Estimates from a network trained on simulations for materials that may not exist (not calculations)

With ML-r2SCAN+U, we obtain for tetragonal beryllium molybdate (space group I4̄) an enthalpy of formation of -2.26 eV atom⁻¹.
With ML-r2SCAN with HSE06's shift, we obtain for amorphous Zr44Sn11S29Te16 (remark: a learned potential made the glass; this method failed a lab check) a predicted Tauc bandgap Eg of 1.90 eV.
Calculations on orthorhombic SrCo intermetallic (space group Cmcm) with ML-DFT (r2SCAN) yield a shear modulus of 16.4 GPa.
With ML-DFT (r2SCAN), we obtain for amorphous (TiO₂)₀.₅₃₉(GeO₂)₀.₃₃₇(Al₂O₃)₀.₁₂₄ (remark: a learned potential made the glass) a static dielectric constant ε0 of 14.4.
With ML-r2SCAN+rVV10, we obtain for monoclinic C₆H₈CdN₁₀Se₂ (space group P2₁/c) an enthalpy of formation of 0.05 eV atom⁻¹.
With ML-r2SCAN+rVV10 with HSE06 band edges, we obtain for Fm-3m Mg2Sn(111) on Fd-3m Ge(100) a valence-band edge of Mg₂Sn above that of Ge of -0.07 eV.
Calculations on Nd on Ca's site in Sr2CaP2 (space group Ibam) (in the growth that favours it most) with ML-r2SCAN+rVV10 with HSE06 band edges (remark: further charges may be stable) yield a formation energy with the Fermi level at midgap of 0.44 eV.
With ML-DFT (r2SCAN), we obtain for monoclinic copper indium antimonide Cu₂InSb(110) surface (space group P2₁/c) a vacuum work function of 4.38 eV.
With ML-r2SCAN and r2SCAN+rVV10, we obtain for GdSeI (space group Pnma) an optical permittivity ε_opt of 5.53.
With ML-r2SCAN+rVV10, we obtain for trigonal cesium indium thorium chloride CsInThCl₆ (space group P3̄1c) a compression modulus of 13.8 GPa.
With ML-G0W0 with spin-orbit coupling, we obtain for Ca3Sn2Te2SO16 (space group P-1) a predicted electronic band gap of 5.28 eV.
With ML-DFT (r2SCAN), we obtain for the Co–In antisite pair in tetragonal Sc₂CoIn intermetallic (space group P4/mmm) (charge: 0) a total energy change on exchanging the positions of two nearby atoms of 1.21 eV.
Calculations on trigonal yttrium scandium iron silicide YSc₇Fe₄Si₈ (space group P3̄) with ML-DFT (r2SCAN) yield an enthalpy of formation of -0.68 eV atom⁻¹.
With ML-DFT (r2SCAN), we obtain for orthorhombic aluminum gold oxide Al₂AuO (space group Cmmm) an enthalpy of formation of -1.42 eV atom⁻¹.
Calculations on Ge₂Sb₂Te₅(0001) on an InPO₄(112) substrate with ML-r2SCAN+rVV10 (remark: this method failed a lab check) yield an ideal work of separation of 0.37 J/m2.
Calculations on monoclinic Ru₃WReOsSi₃(110) surface (space group Pm) with ML-DFT (r2SCAN) yield a surface formation energy of 2.57 J/m2.
With ML-DFT (r2SCAN), we obtain for the (0001) surface of hexagonal YZrRh₂ intermetallic (space group P6₃/mmc) a surface formation energy of 1.58 J/m2.
With ML-DFT (r2SCAN), we obtain for monoclinic ordered NiGe₀.₂₅Si₀.₇₅ (space group P2₁/m) a compression modulus of 174 GPa.
With ML-r2SCAN+rVV10, we obtain for CrB-type VB(111) with a CuAu(101) overlayer (remark: this method failed a lab check) an ideal work of separation of 3.16 J/m2.
Calculations on the (10-14) surface of MnHfO3 (space group R-3) with an ML model of the study of adsorption in HSE06+D4 (starting from r2SCAN's structures) yield an E_ads of CO (HSE06+D4) of -0.50 eV.
Calculations on monoclinic ordered Mg₀.₄Cd₀.₆F₂(310) surface (space group C2/m) with ML-DFT (r2SCAN) yield a surface formation energy of 0.60 J/m2.
Calculations on Si on P's site in Ca9SiGeP6 (space group C2/c) with ML-r2SCAN with HSE06 band edges (remark: further charges may be stable) yield a (+/0) defect level above the top of the valence band of 0.18 eV.
With ML-r2SCAN+rVV10 with HSE06 band edges, we obtain for the Cu₃Al(100)/InSiTe₃(0001) interface (remark: this method failed a lab check) an electron injection barrier of 0.04 eV.
With ML-r2SCAN+rVV10, we obtain for orthorhombic terbium scandium sulfide TbScS₃(011) surface (space group Pnma) (remark: 4f levels left out) a valence band maximum below the vacuum level of 6.16 eV.